# Output of a DFT surrogate

At the ML-r2SCAN level, the (100) surface of Sr3Pt2Sn3 in Cmcm shows a WF of 3.40 eV.
At the ML-r²SCAN+U level, a neutral O vacancy defect in lanthanum zinc oxide (La2ZnO4) in P42/ncm (O-rich) shows an E_f of 4.80 eV.
According to ML-r²SCAN+rVV10, Li-Al-O glass (cation ratio Li:Al = 54:46) (remark: a learned potential made the glass) has a formation energy of -2.82 eV/atom.
At the ML-r2SCAN level, Mg-Li-Al-O glass (cation ratio Mg:Li:Al = 58:26:16) (remark: a learned potential made the glass) shows a static k value of 9.2.
At the ML-r2SCAN level, crystalline Pt3Si on amorphous Al2O3 with 4.5 O/nm² between them (remark: a learned potential made the glass) shows an unrelaxed W_sep of 2.45 J/m².
According to ML-r²SCAN+rVV10 with HSE06 band edges, monolayer MoSSe (S side down) on NiTe2 (remark: this method failed a lab check) has an electron injection barrier of 0.40 eV.
According to ML-HSE06 + SOC, In0.9375Al0.0625P/CdS0.6875Te0.3125 on InP(001) (remark: this method failed a lab check) has an electron barrier from In0.9375Al0.0625P into CdS0.6875Te0.3125 of -0.25 eV.
At the ML-r²SCAN with hybrid band edges level, amorphous In0.8Sc0.2O1.5 on 4H-SiC (remark: a learned potential made the glass; this method failed a lab check) shows a conduction band offset (barrier for electrons) of -1.85 eV.
At the ML-HSE06 level, GdK3Sb2O6(0001) surface in P-3m1 (from the bulk band edges) shows an IP of 4.05 eV.
At the ML-r2SCAN level, ordered LiBe5Al0.5Ga0.5Se3S4(111) surface in P23 shows an IP of 5.98 eV.
According to ML-r2SCAN, Mo4Rh5Zn in P4/mmm has a bare plasma frequency ωpl of 6.57 eV.
At the ML-r²SCAN+rVV10 level, lanthanum(III) selenide(100) surface in Fddd shows an IP of 5.30 eV.
According to ML-r²SCAN+U, cobalt arsenate in I-4 has an electron effective mass of 0.43 m_e.
According to ML-r²SCAN+rVV10 with HSE06 band edges, the zinc(0001)/YLF(101) interface has an electron injection barrier of 3.87 eV.
At the ML-r2SCAN level, the Sr-Mg compound SrMg13 in Fm-3c shows an intrinsic resistivity at 300 K of 18.9 μΩ cm.
At the ML-r2SCAN level, Sm4N2S3 in C2/m shows a high-frequency dielectric constant ε∞ (r2SCAN) of 6.10.